Predictions of a model fitted to DFT for materials that may not exist.

Calculations on Br3ClCs3Mo4O12Rb (P1) with ML-r2SCAN yield a predicted minimum direct band gap with spin-orbit coupling of 3.07 eV.
With ML-HSE06, we obtain for Ag2BiInS4 (Imma) a predicted minimum direct band gap with spin-orbit coupling of 1.22 eV.
Calculations on BiGaS9Sm4 (P1) with ML-HSE06 (remark: 4f levels left out) yield a predicted minimum direct band gap with spin-orbit coupling of 2.53 eV.
With ML-r2SCAN+rVV10, we obtain for HfRb2Se2Te (P2_1) a predicted minimum direct band gap with spin-orbit coupling of 1.69 eV.